Neural-network predictions for real and hypothetical materials (not first-principles results).

ML-hybrid DFT (HSE06) run on OsFe5SrO11 (Pnma) finished: ε∞ = 5.94
ML-hybrid DFT (HSE06) run on MgGe2O5 (P-1) finished: ε∞ = 3.38
ML-hybrid DFT (HSE06) run on IrRaK2O4 (I-4m2) finished: ε∞ = 3.82
ML-r2SCAN+rVV10 and HSE06 run on SnH5MnO4V (Pnma) finished: ε∞ = 3.86
ML-DFT (r2SCAN) run on VZn2CuS4 (I-42m) finished: ε∞ = 8.6
ML-DFT (r2SCAN) run on Be2MgSeS2 (Imm2) finished: ion-clamped dielectric constant (r²SCAN) = 4.73
ML-DFT (r2SCAN) run on BiOS (I4/mmm) finished: ε∞ = 9.0
ML-r2SCAN and HSE06 run on CuCs2F4 (Cmce) finished: ε∞ = 2.33
ML-DFT (r2SCAN) run on CuK6Si2O8 (C2/m) finished: ε∞ = 2.63
ML-DFT (r2SCAN) run on La3Sc9Bi4Se18S6 (R-3) finished: ε∞ = 9.3
ML-DFT (r2SCAN) run on HfAuNaO3 (Pmma) finished: ε∞ = 4.76
ML-DFT (r2SCAN) run on Zn3MgSe4 (P-43m) finished: ion-clamped dielectric constant (r²SCAN) = 5.76
ML-DFT (r2SCAN) run on Zn2SF2 (P-3m1) finished: ion-clamped dielectric constant (r²SCAN) = 3.98
ML-r2SCANh run on VSm7O4Se8 (P1) finished: ε∞ = 6.01
ML-hybrid DFT (HSE06) run on HfCaN2 (Pnma) finished: ε∞ = 6.06
ML-r2SCAN+U+rVV10 and HSE06 run on MoNaCl6 (P42/m) finished: ε∞ = 3.90